# Surrogate-model predictions (not first-principles results)

| formula | method | ideal work of separation (unrelaxed) [J/m²] |
|---|---|---|
| As(01-12)/single-layer WSi₂N₄ | ML-r2SCAN+rVV10 | 0.3 |
| Ni(100)/single-layer PdSe₂ | ML-r2SCAN+rVV10 | 3.4 |
| Ir(110)/single-layer InSe | ML-r2SCAN+rVV10 | 2.1 |
| Al(110)/single-layer α-In₂Se₃ (octahedral In down) | ML-r2SCAN+rVV10 | 1.7 |
| Cu(100)/single-layer SnSe₂ | ML-r2SCAN+rVV10 | 3.1 |
| As(0001)/single-layer PtS₂ | ML-r2SCAN+rVV10 | 0.3 |
| Ni(100)/single-layer PtSe₂ | ML-r2SCAN+rVV10 | 1.8 |
| HfN(100)/single-layer arsenene | ML-r2SCAN+rVV10 | 1.7 |
| Ag(111)/single-layer ZrNCl | ML-r2SCAN+rVV10 | 0.4 |
| Mo(111)/single-layer MoS₂ | ML-r2SCAN+rVV10 | 2.1 |
| ZrC(100)/single-layer ZrNCl | ML-r2SCAN+rVV10 | 0.5 |
| monolayer Bi2Se3 on Au(100) | ML-r2SCAN+rVV10 | 0.8 |
| monolayer α-In2Se3 (tetrahedral In down) on HfTe2 | ML-r2SCAN+rVV10 | 0.3 |
| HfSiS/single-layer Bi₂Te₃ | ML-r2SCAN+rVV10 | 0.3 |
| monolayer ZrNCl on TiN(110) | ML-r2SCAN+rVV10 | 1.2 |
| As(0001)/single-layer WSi₂N₄ | ML-r2SCAN+rVV10 | 0.3 |
| monolayer Bi2Se3 on Sn(101) | ML-r2SCAN+rVV10 | 0.4 |
| monolayer PtTe2 on Mg(0001) | ML-r2SCAN+rVV10 | 0.7 |
| monolayer PbI2 on W(110) | ML-r2SCAN+rVV10 | 2.0 |
| Ti₃C₂Cl₂/single-layer MoSe₂ | ML-r2SCAN+rVV10 | 0.3 |
| monolayer α-In2Se3 (octahedral In down) on NbS2 | ML-r2SCAN+rVV10 | 0.3 |
| Td-WTe₂/single-layer BiOI | ML-r2SCAN+rVV10 | 0.2 |
| Sb(0001)/single-layer MoS₂ | ML-r2SCAN+rVV10 | 0.3 |
| monolayer α-In2Se3 (octahedral In down) on 1T-TaSe2 | ML-r2SCAN+rVV10 | 0.3 |
| NbS₂/single-layer SnS | ML-r2SCAN+rVV10 | 0.5 |
| NiSi₂(110)/single-layer GaSe | ML-r2SCAN+rVV10 | 0.3 |
| Tl(0001)/single-layer SnSe₂ | ML-r2SCAN+rVV10 | 0.7 |
| Ni(100)/single-layer ZrS₃ | ML-r2SCAN+rVV10 | 3.8 |
| monolayer SnO on Cu3Au(111) | ML-r2SCAN+rVV10 | 1.2 |
| Zr(0001)/single-layer WSSe (Se side down) | ML-r2SCAN+rVV10 | 1.7 |
| In(101)/single-layer HfSe₂ | ML-r2SCAN+rVV10 | 0.5 |
| monolayer MoSe2 on AuAl2(111) | ML-r2SCAN+rVV10 | 0.6 |